ML estimates for materials that may not exist:

Task: estimate the ML-HSE06 result for NiPtSiP₂Se (P1, triclinic).
Answer: predicted band gap Eg 0.76 eV